Machine-learning estimates, not calculations

* monoclinic HfO2, nearest-neighbor Mg(Hf)–P(Hf) pair: ML-HSE06 hybrid DFT binding energy (E_F at the CBM, > 0 is attractive) -0.76 eV
* 3C-SiC (F-43m), Ag on Si's site next to N on C's site: ML-predicted HSE06 hybrid DFT binding energy ((Ag(Si)–N(C))^{-1} from Ag(Si)^{-2} + N(C)^{+1}, > 0 is attractive) 2.11 eV
* monoclinic ZnGaInO4 (P2/m, monoclinic), nearest-neighbor Hf(In)–Nb(Ga) pair, alloy in an ordered configuration: ML-predicted HSE06 hybrid DFT binding energy ((Hf(In)–Nb(Ga))^{+3} from Hf(In)^{+1} + Nb(Ga)^{+2}, > 0 is attractive) -0.32 eV
* diamond cubic Si (Fd-3m), S on Si's site next to Y on Si's site: ML-HSE06 hybrid DFT binding energy ((S(Si)–Y(Si))^{-1} from S(Si)^{0} + Y(Si)^{-1}, > 0 is attractive) 1.5 eV
* beta-Ga2O3 (C2/m, monoclinic), nearest-neighbor B(Ga)–N(O) pair: estimated HSE06 hybrid DFT binding energy ((B(Ga)–N(O))^{+2} from B(Ga)^{0} + N(O)^{+2}, > 0 is attractive) 0.8 eV
* alpha-quartz SiO2 (P3221), Be on Si's site next to Zr on Si's site: surrogate HSE06 hybrid DFT binding energy (E_F at the VBM, > 0 is attractive) 0.9 eV
* m-ZrO2, nearest-neighbor In(Zr)–Cr(i) pair: estimated HSE06 hybrid DFT binding energy ((In(Zr)–Cr(i))^{+1} from In(Zr)^{-1} + Cr(i)^{+2}, > 0 is attractive) 0.77 eV
* wurtzite GaN (P63mc), As on N's site next to interstitial Ni: ML-HSE06 hybrid DFT binding energy ((As(N)–Ni(i))^{+1} from As(N)^{0} + Ni(i)^{+1}, > 0 is attractive) 0.31 eV